Estimates, from a fitted model

For each compound: ML-estimated lattice constant a [nm]; ML-estimated Debye temperature [kelvin]; ML-estimated enthalpy of formation [eV/atom]; ML-estimated thermal conductivity λ [W/(m K)]; ML-estimated volume per atom [Å³/atom]
KMnS2O7 (space group R-3m): 0.6269, 370, -1.9, 2.11, 13.4
Li2AgErF6 (space group Fm-3m): 0.6233, 320, -3.2, 1.03, 12.0
Fe₀.₄Co₀.₀₁Ni₂.₆Ge₀.₉₇S₀.₀₂ (space group #221): 0.4282, 400, -0.25, 12.2, 11.6
Y3LuS6 (space group R-3): 0.926, 290, -2.4, 2.53, 24
In1.62Cr0.1As0.26S3 (space group P-3m1): 0.770, 240, -0.63, 1.10, 23
Sb₆CoRh (space group #204): 0.950, 290, -0.27, 7.5, 24
CeO₀.₂F₀.₈BiS₂ (space group #129): 0.4045, 230, -2.0, 0.86, 22
Sb₃Ag₃SnS₇ (space group #225): 0.684, 200, -0.28, 0.397, 23
GaBi₀.₀₄Sb₀.₉₆ (space group #216): 0.6213, 260, -0.20, 14.2, 29
Ba₂ZnO₂Br₂ (space group #139): 0.4291, 230, -2.5, 1.34, 22
Mg₀.₉Er₀.₁F₂.₀₂₄ (space group #225): 0.6009, 560, -3.9, 7.5, 11.2
K₀.₈₅Rb₀.₁₅WF₆ (space group #116): 0.725, 190, -2.8, 1.36, 17.0
HoRu2P2 (space group I4/mmm): 0.3938, 370, -1.1, 21.6, 15.3
TiS1.28Se0.72 (space group P-3m1): 0.3464, 280, -1.4, 3.80, 20
B2FeOs5Sc2 (space group P4/mbm): 0.971, 380, -0.44, 13.0, 13.1
Tb₂Ni₀.₉Si₀.₅₈₈Ge₂.₃₅₂ (space group #191): 0.5505, 340, -0.8, 11.0, 19.4